* Si₀.₆₂Sc₀.₂₇Al₀.₁₁O₁.₈₁ glass: an ML model of a learned potential volumetric mass density 2.6 g/cm3
* amorphous Si81Ti11Al8 oxide: an ML model of a learned potential volumetric mass density 2.3 g/cm3
* Al₀.₄₃Si₀.₃₁Sr₀.₂Ti₀.₀₆OxNy glass (N/(N+O) = 0.34): an ML model of a learned potential volumetric mass density 3.3 g/cm3
* amorphous As17S83: an ML model of a learned potential volumetric mass density 2.4 g/cm3
* Si₀.₅₉Ta₀.₂₂Al₀.₁₉OxNy glass (N/(N+O) = 0.13): an ML model of a learned potential volumetric mass density 3.6 g/cm3
* amorphous S84Ti9Al7 oxynitride with 33% N: an ML model of a learned potential volumetric mass density 3.1 g/cm3
* Si₀.₅Y₀.₂₉Al₀.₂₁O₁.₇₅ glass: an ML model of a learned potential volumetric mass density 3.3 g/cm3
* Al₀.₄₈Si₀.₂₈Mg₀.₂₄O₁.₅₂ glass: an ML model of a learned potential volumetric mass density 2.7 g/cm3